Estimates, from a fitted model

# ML-estimated E_g [eV]; ML-estimated thermal conductivity [W/(m K)]; ML-estimated bulk modulus [GPa]; ML-estimated atomic volume [Å³]
Ce3 Cu2 O9 Te1 is 2.00, 2.6, 133, 13.2
YbS0.6Se0.4ClO3 is 3.30, 2.3, 48.3, 16.3
Cl1 Dy21 Rb6 Se34 is 1.85, 1.3, 41.6, 29
Li2 Nd1 O3 Tl1 is 3.24, 1.4, 67, 14.2
As2 Cu1 Mg2 is 1.02, 2.2, 56, 19.0
Y3Ga0.95Al0.05O6 is 5.54, 4.0, 153, 13.4
PrTbTe3 is 0.83, 1.0, 53, 32
Ba1 Cu2 Si1 Te4 is 1.49, 0.9, 38.2, 29
Zn0.85Ni0.15Pr4O7 is 3.72, 1.9, 137, 14.6
Au3 K1 La2 Te5 is 1.03, 0.60, 36.5, 30
Br1 I1 Pd1 is 1.67, 1.8, 15.9, 30
KSb(NO4)2 is 3.76, 1.8, 20.1, 14.1
Ba1 Cu1 O1 S1 is 1.51, 1.7, 58, 19.9
Ga2Se0.8Te2.2 is 1.25, 1.7, 35.6, 30
Sm2Ti2Se2O5 is 1.25, 2.5, 110, 16.0
Sr3Bi1.06Br0.0582N0.9118O0.05 is 0.89, 1.3, 48.0, 29
Cs4Cd2SiS4O14 is 5.26, 0.9, 35.2, 17.4
Bi8 Rb2 Te13 is 0.19, 0.75, 30.0, 35
Nd6Hf2Mo3O22 is 3.17, 1.8, 129, 13.5
C1 Cd1 I1 O3 Rb1 is 4.17, 1.0, 29.5, 21
SrMnSeO is 2.30, 2.4, 57, 21
Bi3 Cs1 Te5 (space group No. 62) is 0.14, 0.60, 24.6, 38
Bi1 Cu1 O2 is 1.75, 2.1, 80, 16.1
Ag2 F2 O6 Te2 Zr1 is 3.07, 0.63, 48.4, 14.6